Estimates, from a fitted model

Table. ML-estimated shear modulus [gigapascals].
La0.12Nd1.88O3 is 51
Mg2Cu0.392Si0.098Sn0.5Bi0.01 is 27.9
TlSi3 (space group Pm-3m) is 29.1
Ba3IBr4F17 is 9.4
Mo0.53Rh0.47 is 130
Gd2MgMoO6 is 73
Mg2Zr3 is 35.0
KSrF3 is 22.8
NaPbF3 is 19.9
Rb2.6Dy2Cu1.4Se5 is 20.4
GeBMo is 149
DyBiO3 is 43.8
Sn0.98Ge0.02O1.968 (space group P4_2/mnm) is 103
Tb0.98Pr0.02P is 62
CuCdInS3 is 21.8
Nb0.687Ti0.229B2 is 236
SrAs is 24.5
Sn2Cu is 28.1
Sn0.7Si0.3 is 29.2
V0.8Cr0.2N0.964 is 153
BrCdF is 16.9
Co0.92Pt0.08 is 83
Sb3O4Cl is 19.2
RbYF4 is 22.7
Gd2Sb3Co2 is 51
Cs3NaFeCo3F12 is 23.0
Ti4GaN2.85O0.15 is 125
FeCu2Rh is 59
MnCr2Ru is 84
Ca2Cd2SiB2O9 is 44.9
Ti3Si0.5Sn0.5C2 is 125
PrFe2V6 is 46.5